Machine-learning estimates, not calculations

## germanium, F at an interstitial site and substitutional N on the Ge site side by side
ML-estimated HSE06 results
complex binding energy, N_Ge(-1) + F_i(-1) → N_Ge–F_i(-2): 0.31 eV

## α-Al2O3 [R-3c], B_Al-Zn_Al complex
surrogate HSE06 results
binding energy (positive if they attract) (B_Al(0) + Zn_Al(0) → B_Al–Zn_Al(0)): 0.65 eV

## monoclinic HfO2, Lu-on-Hf substitution directly beside a single O interstitial
ML-estimated HSE06 results
binding energy in the neutral charge state: 1.04 eV

## monoclinic ZrO2, Ta on Zr's site next to interstitial Cu
ML-HSE06 results
binding energy of the pair in charge state +2: -0.01 eV

## In0.5Ga0.5As, with In and Ga in alternate (001) planes (the real alloy is mostly random), H_i defect next to B on the Ga sublattice
ML-estimated HSE06 results
binding energy when E_F lies at the conduction band's bottom: 0.35 eV

## bixbyite In2O3, C_In-K_In complex
estimated HSE06 results
charge-neutral pair binding energy: 3.6 eV

## zinc-blende BAs, nearest-neighbor pair of Mg in place of one B atom and Ge replacing a B atom
ML-predicted HSE06 results
defect-pair binding energy for Ge_B(+1) + Mg_B(-1) → Ge_B–Mg_B(0): 0.27 eV

## β-Si3N4, Mn atom at an interstitial site beside P on the N site
ML-estimated HSE06 results
binding energy with the Fermi level at mid-gap: 0.83 eV

## tetragonal SrTiO3, Ge_Sr-C_i complex
ML-predicted HSE06 results
fixed-charge binding energy for Ge_Sr(+2) + C_i(+2) → Ge_Sr–C_i(+4): 1.57 eV

## 2H-MoS2 [P63/mmc], Ge_Mo substitutional defect adjacent to a single Ba atom replacing Mo
ML-HSE06 results
binding energy of the neutral pair: 1.08 eV

## α-SnO, F on O's site next to Fe on Sn's site
surrogate HSE06 results
E_B (neutral): 0.06 eV

## 3C-SiC, Ga on Si's site next to interstitial Cl
surrogate HSE06 results
binding energy in the neutral charge state: 2.84 eV